Values estimated by a neural network for possibly hypothetical materials (not first-principles results)

formula & symmetry & method & reflectance at a wavelength of 633 nm [%] \\
\hline
Ga$_2$Pd$_6$Ba$_3$ & Im$\bar{3}$m & ML-r²SCAN & 46.8 \\
Ga$_2$Co$_2$ScSr & P$\bar{3}$m1 & ML-r²SCAN & 55.4 \\
AuInPt$_2$ & R$\bar{3}$m & ML-r²SCAN & 60.6 \\
Rh$_2$Ge$_2$Zn & C2/m & ML-r²SCAN & 48.0 \\
IrFeEr & Imma & ML-r²SCAN & 57.0 \\
Fe$_5$Sc$_3$ & Cmmm & ML-r²SCAN & 55.5 \\
Sc6GaIn & P4/mmm & ML-r²SCAN & 59.7 \\
RhNi$_8$Al$_3$O$_4$ & Cmmm & ML-r²SCAN & 52.1 \\
LaAs$_2$ & P4/nmm & ML-r²SCAN & 43.2 \\
Ir$_7$Au$_4$Ca$_3$ & C2/m & ML-r²SCAN & 63.4 \\
CaYSb & P4/nmm & ML-r²SCAN+rVV10 & 29.7 \\
Al$_3$ZrSc$_4$ & I4/mmm & ML-r²SCAN & 56.5 \\